Machine-learning estimates for real and hypothetical materials (not calculations)

| Formula | Functional | Remark | Electron barrier height [eV] |
|---|---|---|---|
| CrO2 (100) (P42/mnm) contact on Cs2ZrCl6 (100) (Fm-3m) | ML-r2SCAN+rVV10 with HSE06 band edges | this method failed a lab check | 3.9 |
| Zn (10-10) (P63/mmc) contact on Al2Ge2O7 (11-1) (C2/c), lattice match 2 | ML-r2SCAN+rVV10 with HSE06 band edges | this method failed a lab check | 1.1 |
| Pm-3m FeNi3(100) on Pmn21 Cu2CdSiSe4(010) | ML-r2SCAN+rVV10 with HSE06 band edges | this method failed a lab check | 0.6 |
| Pnma PtSi(100) on Pnma BeAl2O4(101), fit 2 | ML-r2SCAN+rVV10 with HSE06 band edges | this method failed a lab check | 4.1 |
| Pm-3m TbHg(110) on F-43m YNiSb(100) | ML-r2SCAN+rVV10 with HSE06 band edges | this method failed a lab check; 4f levels left out | 0.1 |
| Rh (100) (Fm-3m) contact on ZnTe (110) (F-43m) | ML-r2SCAN+rVV10 with HSE06 band edges | this method failed a lab check | 1.0 |
| Ni (111) (Fm-3m) contact on Sr3P2O8 (0001) (R-3m) | ML-r2SCAN+rVV10 with HSE06 band edges | this method failed a lab check | 4.7 |
| Au (111) (Fm-3m) contact on MgS (100) (Fm-3m) | ML-r2SCAN+rVV10 with HSE06 band edges | this method failed a lab check | 2.0 |
| W (110) (Im-3m) contact on C (111) (Fd-3m) | ML-r2SCAN+rVV10 with HSE06 band edges | this method failed a lab check | 4.3 |
| TaO2 (100) (P42/mnm) contact on ScF3 (100) (Pm-3m) | ML-r2SCAN+rVV10 with HSE06 band edges | this method failed a lab check | 1.7 |
| PrHg (100) (Pm-3m) contact on Ba2HfS4 (001) (I4/mmm) | ML-r2SCAN+rVV10 with HSE06 band edges | this method failed a lab check; 4f levels left out | -0.9 |
| Co2MnAl (100) (Fm-3m) contact on CrI3 (0001) (R-3) | ML-r2SCAN+rVV10 with HSE06 band edges | this method failed a lab check | 0.5 |